Machine-learning estimates, not calculations

crystal & theory & remark & work of separation [J/m²] \\
\hline
Sc5Ge3(0001) [P63/mcm] deposited on Ti2InN(0001) [P63/mmc] & surrogate r²SCAN+rVV10 & - & 3.44 \\
Ce(001) coating on wurtzite-type BeO(10−10) & surrogate r²SCAN+rVV10 & this method failed a lab check: a work of adhesion's change between two substrates & 0.89 \\